Estimates, from a fitted model

For each compound: ML-estimated incompressibility [GPa]; ML-estimated hardness [HV]; ML-estimated formation enthalpy [eV/atom]; ML-estimated total thermal conductivity [W/(m K)]
Ni5Ge2N3 185, 814, -0.14, 20
LuBiO3 87, 588, -2.52, 1.7
Eu2Zn0.85Si0.15Sb2 43.0, 272, -0.96, 0.9
DyCl6 10.0, 72, -1.51, 1.1
K2NbAgSe4 17.9, 109, -0.98, 0.79
orthorhombic Mg0.9263Zn0.0488Ga0.102Si0.922O2.974 (Pnma) 170, 1350, -3.13, 5.5
SrAu2F8 20.9, 159, -1.98, 1.0
Co2MnSi0.21Sb0.79 170, 659, -0.24, 30
InTiW3 203, 755, -0.02, 19
NdGdO3 141, 654, -3.76, 2.1
Na0.54Ca0.4Mg0.46Ti0.6Si2O6 111, 994, -3.13, 3.0
SrGeV2O8 69, 675, -2.50, 2.8
Ga(MnB)2 129, 727, -0.35, 12
Sc3V3Sn3Au7 120, 343, -0.46, 1.7
Ta1.92Nb0.08PbO6 143, 623, -2.69, 1.8
Sb2TeI 31.8, 78, -0.16, 0.74
GaBS3 38.3, 466, -0.74, 3.5
SmGa20Ni2 78, 424, -0.23, 23
hexagonal N2SnC (P63/mmc) 44.3, 403, 0.21, 7.0
AlV4Se8 86, 427, -0.92, 2.0
Eu3OsF7 75, 433, -3.54, 2.0
Ag3ScF6 58, 179, -2.36, 0.9
LaMn0.3Ga0.7O3 164, 828, -3.04, 3.0
Ca3ZnNb2O9 146, 842, -3.03, 1.9